Approximate values from a learned model for known or invented materials (not calculations):

NiMg2O4 (P4_122), (110)-oriented surface, from the bulk band edges | ML-HSE | VBM depth below vacuum 6.89 eV
Sn4PbPd3O12 (Pm) | ML-r²SCANh | heat of formation -1.35 eV per atom
Im-3m W(110) on R-3 Y6WO12(01-12), fit 2 | ML-r²SCAN+rVV10 (remark: this method failed a lab check) | work per unit area to separate the interface into two free surfaces 1.63 J m-2
BaCrO (P4/nmm) | ML-r²SCAN+rVV10 | incompressibility 51.6 GPa
Sc0.6Ga0.4O1.5 in contact with Si | ML-r²SCAN with hybrid band edges (remark: a learned potential made the glass; this method failed a lab check) | conduction band offset (CBO, barrier for electrons) 0.97 eV
Mo4O10H11F7 (C2/m) | ML-r²SCAN+rVV10 | heat of formation -1.79 eV per atom
Ru3P (Cmcm), (001)-oriented surface | ML-r²SCAN | electron work function 4.72 eV
In0.1875Al0.8125As0.0625P0.9375/In0.0625Al0.9375P0.5625Sb0.4375 on GaP(110) | ML-HSE06 + spin-orbit coupling (remark: this method failed a lab check) | VBM of In0.1875Al0.8125As0.0625P0.9375 relative to In0.0625Al0.9375P0.5625Sb0.4375 -1.11 eV
V3HfO6 (P-1) | ML-r²SCAN+U | heat of formation -2.84 eV per atom
PbTiO3/YScO3 heterojunction, pseudomorphic on SrHf0.25Ti0.75O3(001) | an ML model of a dielectric-dependent hybrid + spin-orbit coupling (remark: this method failed a lab check) | VBM of PbTiO3 relative to YScO3 1.13 eV
a-Bi28Te34Se38 | ML-HSE (remark: a learned potential made the glass) | predicted band gap (tail states excluded) 1.49 eV
amorphous Sb18Si13Se47Te22 | an ML model of a learned potential | dens. 4.56 g/cc
largely disordered La3Si on top of ZrO2 | ML-r²SCAN (remark: a learned potential made the glass) | work of separation with slabs frozen at the interface geometry 4.14 J m-2
TcWTi (Cmcm), (130)-oriented surface | ML-r²SCAN+rVV10 | electron work function 4.11 eV
Sr2Mg2ZnSb2Te2 (Cm) | ML-HSE | predicted bandgap energy 1.38 eV
Ga4Al2BN7 (Pmm2) | ML-r²SCAN | predicted bandgap energy 2.94 eV